These calculated values have been blurred a little, so none is exact.

Density functional theory with approximate r²SCAN+rVV10 puts the W_sep for cubic CdTe (110) deposited on monoclinic Y2S3 (10-1) at about 1.1 J/m2.
At the approximate r²SCAN+rVV10 level, the W_sep for I4/mmm Mn3Ga(001) on F-43m ZnTe(100) (remark: this method failed a lab check: work of separation) is about 1.71 J/m2.
For rhombohedral NiS (11-20) deposited on cubic ZnTe (110) (remark: this method failed a lab check: work of separation), the approximate r²SCAN+rVV10 W_sep is 0.53 J/m2.
Within approximate r²SCAN+rVV10, the W_sep for Nb2O5 (110) (B-type pentoxide type) with an Ir (001) overlayer (remark: this method failed a lab check: a work of adhesion's change between two substrates) comes to about 1.40 J/m2.
Based on approximate r²SCAN+rVV10, the W_sep for trigonal Te (10-10) deposited on cubic TiCoSb (100) is estimated at 1.29 J/m2.
System: Fm-3m HgF2(100) on Fm-3m MnSe(100); functional: approximate r²SCAN+rVV10; W_sep: about 2.01 J/m2.
In this work, the W_sep for orthorhombic GeSe (100) deposited on orthorhombic Sr3P4 (010) at the approximate r²SCAN+rVV10 level is about 0.78 J/m2.
The entry for orthorhombic CaAg (010) deposited on hexagonal CaIn2P2 (10-12) (remark: this method failed a lab check: work of separation) records the approximate r²SCAN+rVV10 W_sep as 1.96 J/m2.
The approximate r²SCAN+rVV10 data give the W_sep for Pm-3m CuAu3(110) on Fm-3m SrF2(110) (remark: this method failed a lab check: work of separation) as 1.29 J/m2.
The entry for trigonal Ta2C (01-11) deposited on cubic Mg3NF3 (100) (remark: this method failed a lab check: work of separation) records the approximate r²SCAN+rVV10 W_sep as about 1.3 J/m2.
The approximate r²SCAN+rVV10 value of the W_sep for cubic HoHg (100) deposited on orthorhombic Si2CN4 (100) (remark: this method failed a lab check: work of separation) is about 2.9 J/m2.
The value we adopt for the approximate r²SCAN+rVV10 W_sep of tetragonal Y2Ge2O7 (100) deposited on tetragonal TlInTe2 (110) is about 1.4 J/m2.
The approximate r²SCAN+rVV10 number for the W_sep of orthorhombic CuSe2 (101) deposited on cubic Ge (100) (remark: this method failed a lab check: work of separation) is 1.4 J/m2.
Within approximate r²SCAN+rVV10, the W_sep for tetragonal Cu2CdGeTe4 (001) deposited on cubic K2O (110) comes to 1.41 J/m2.
Using approximate r²SCAN+rVV10, we find that the W_sep for cubic YSb (100) deposited on trigonal B2O3 (01-11) (remark: this method failed a lab check: work of separation) is 0.64 J/m2.
If you need the W_sep for cubic SiGe (110) deposited on monoclinic Sb2AsS2 (20-1), approximate r²SCAN+rVV10 gives about 1.3 J/m2.
If approximate r²SCAN+rVV10 is used for hexagonal Pd2Si (11-21) deposited on cubic ZnTe (110) (remark: this method failed a lab check: work of separation), the resulting W_sep is about 1.16 J/m2.
